{"formula": "ZnSe(001) covered by TaV2", "xc": "ML-r²SCAN", "interface energy [J/m²]": 0.4}
{"formula": "AlGaN2(0001) covered by WRh3", "xc": "ML-r²SCAN", "interface energy [J/m²]": 1.6}
{"formula": "ZnTe(001) covered by TiZn3", "xc": "ML-r²SCAN", "interface energy [J/m²]": 0.7}
{"formula": "PdSn on AlN(000-1)", "xc": "ML-r²SCAN", "interface energy [J/m²]": 2.2}
{"formula": "TaN on β-Ga2O3(001)", "xc": "ML-r²SCAN", "interface energy [J/m²]": -2.2}
{"formula": "BP(110) covered by Hf5Sn3", "xc": "ML-r²SCAN", "interface energy [J/m²]": 0.7}
{"formula": "β-Ga2O3(-201) covered by TaB2", "xc": "ML-r²SCAN", "interface energy [J/m²]": 0.4}
{"formula": "N-terminated diamond(001) covered by FeB4", "xc": "ML-r²SCAN", "interface energy [J/m²]": 3.2}
{"formula": "Pd2As on SiGe(001)", "xc": "ML-r²SCAN", "interface energy [J/m²]": 0.0}
{"formula": "4H-SiC(000-1) covered by TaPd2", "xc": "ML-r²SCAN", "interface energy [J/m²]": 1.5}
{"formula": "Ga2AsP(001) covered by TaAl3", "xc": "ML-r²SCAN", "interface energy [J/m²]": 1.1}
{"formula": "ZnO(0001) covered by Mo3Ge", "xc": "ML-r²SCAN", "interface energy [J/m²]": 1.1}
{"formula": "AlN(10-10) covered by Ni", "xc": "ML-r²SCAN", "interface energy [J/m²]": 2.7}
{"formula": "CdS(000-1) covered by Ru", "xc": "ML-r²SCAN", "interface energy [J/m²]": 1.2}
{"formula": "SiGe(001) covered by YIr2", "xc": "ML-r²SCAN", "interface energy [J/m²]": 0.0}
{"formula": "6H-SiC(0001) covered by Be", "xc": "ML-r²SCAN", "interface energy [J/m²]": 2.1}
{"formula": "SiGe(110) covered by CaGe2", "xc": "ML-r²SCAN", "interface energy [J/m²]": 0.5}
{"formula": "H-terminated diamond(001) covered by TaIr", "xc": "ML-r²SCAN", "interface energy [J/m²]": 2.9}
{"formula": "Cd2SeTe(110) covered by TiSi", "xc": "ML-r²SCAN", "interface energy [J/m²]": 0.8}
{"formula": "Au5Sn on InAlAs2(001)", "xc": "ML-r²SCAN", "interface energy [J/m²]": 0.3}
{"formula": "diamond(111) covered by NiB", "xc": "ML-r²SCAN", "interface energy [J/m²]": 3.2}
{"formula": "InGaAs2(001) covered by ScNi", "xc": "ML-r²SCAN", "interface energy [J/m²]": -0.6}
{"formula": "Ga2AsP(110) covered by LaIr5", "xc": "ML-r²SCAN", "interface energy [J/m²]": -0.5}
{"formula": "ZnO(0001) covered by Ta2AlC", "xc": "ML-r²SCAN", "interface energy [J/m²]": -3.3}